Within an ML model of a dielectric-dependent hybrid with spin–orbit coupling, the interface of Ba₀.₅Sr₀.₅Zr₀.₂₅Sn₀.₇₅O₃ with Pb₀.₅Ba₀.₅SnO₃ on SrTiO₃(001) (remark: this method failed a lab check) is found to have a hole barrier from the first layer into the second of -0.8 eV. the interface of SrTi₀.₇₅Sn₀.₂₅O₃ with Ba₀.₅Pb₀.₅Zr₀.₇₅Hf₀.₂₅O₃ on KTaO₃(001) was studied in an ML model of a dielectric-dependent hybrid with spin–orbit coupling (remark: this method failed a lab check), where its hole barrier from the first layer into the second equals -0.6 eV. the interface of β-Al₀.₅In₀.₂₅Ga₁.₂₅O₃ with β-Al₁.₂₅In₀.₂₅Ga₀.₅O₃ on β-Al₁.₂₅Ga₀.₇₅O₃(010) was studied in an ML model of a dielectric-dependent hybrid with spin–orbit coupling (remark: this method failed a lab check), where its hole barrier from the first layer into the second equals 0.3 eV. the interface of CaSnO₃ with PbTi₀.₂₅Hf₀.₇₅O₃ on SrTiO₃(001) was studied in an ML model of a dielectric-dependent hybrid with spin–orbit coupling (remark: this method failed a lab check), where its hole barrier from the first layer into the second equals -1.7 eV. AgSbO3/BiGa0.25Sc0.75O3 on Ca0.5Pb0.5Sn0.5Ti0.5O3(001) was studied in an ML model of a dielectric-dependent hybrid with spin–orbit coupling (remark: this method failed a lab check), where its hole barrier from the first layer into the second equals -0.4 eV. β-AlIn0.25Ga0.75O3/β-AlGaO3 on β-Al0.75Ga1.25O3(−201) was studied in an ML model of a dielectric-dependent hybrid with spin–orbit coupling (remark: this method failed a lab check), where its hole barrier from the first layer into the second equals 0.2 eV. Within an ML model of a dielectric-dependent hybrid with spin–orbit coupling, the interface of KNbO₃ with Sr₀.₅Ba₀.₅TiO₃ on La₀.₅Bi₀.₅ScO₃(001) (remark: this method failed a lab check) is found to have a hole barrier from the first layer into the second of -0.1 eV. Within an ML model of a dielectric-dependent hybrid with spin–orbit coupling, the interface of Sr₀.₅Ba₀.₅ZrO₃ with KTaO₃ on PbZrO₃(001) (remark: this method failed a lab check) is found to have a hole barrier from the first layer into the second of -0.5 eV.